Output of a DFT surrogate for real and hypothetical materials:

| formula | functional | unrelaxed work of separation [J/m²] |
|---|---|---|
| VN (100) contact to 1L-MoTe2 | ML-r2SCAN+rVV10 | 0.61 |